Estimated by a model fitted to DFT

crystal & space group & system & theory & remark & result \\
\hline
3C-SiC & - & empty Si lattice site next to W substituting for C & surrogate HSE06 & - & binding energy (positive if they attract) (W_C(+1) + v_Si(-1) + e⁻ → W_C–v_Si(-1)) 5.39 eV \\
HfO2 & - & Al atom at an interstitial site in charge state -1, monoclinic & ML-r2SCAN & - & migration barrier 2.24 eV \\
HfZrO4 & Pc & Mn_Hf-Zr_i pair, an ordered alloy & ML-HSE06 & - & reaction energy gain for Mn_Hf(0) + Zr_i(+4) → Mn_Hf–Zr_i(+4) 0.81 eV \\
alpha-Al2O3 & R-3c & O monovacancy as a nearest neighbour of P at a site normally held by Al & ML-HSE06 & shallow levels aren't counted & 0/-1 level, VBM-referenced 5.8 eV \\